Crystal	Space group	System	Theory	Remark	Ionization potential (IP) [eV]
TiSiOF6	R3c	(13-41) surface	ML-r2SCAN+rVV10	-	9.97
Cs3KS4	Pmm2	(110) surface	ML-r2SCAN+rVV10	-	2.83
cubic CsLaSe2 (100)	Fd-3m, #227	-	ML-r2SCAN+rVV10	-	4.45
cubic Ba4CeZr3O12 (100)	Im-3m, #229	-	ML-r²SCAN	-	4.28
rhombohedral Zn5PoSe4 (11-20)	R3m, #160	-	ML-r2SCAN+rVV10	-	5.36
monoclinic NaCu3F7 (001)	C2/c, #15	-	ML-r2SCAN+U+rVV10	-	7.08
monoclinic Bi2Be2O5 (11-1)	C2/c, #15	-	ML-r²SCAN	-	5.28
trigonal Sb3GaAl2Mo2S13 (0001)	P312, #149	-	ML-r2SCAN+rVV10	-	5.45
trigonal Nd2O2(CN2)	P-3m1, #164	(01-12) slab	ML-r²SCAN	4f levels left out	5.10
hexagonal Ca(OH)Br (11-23)	P6_3mc, #186	-	ML-r²SCAN	-	6.42
rhombohedral ZnBr2 (10-11)	R-3m, #166	-	ML-r2SCAN+rVV10	-	7.19
orthorhombic In2SeS2 (100)	Pnma, #62	-	ML-r2SCAN+rVV10	-	6.39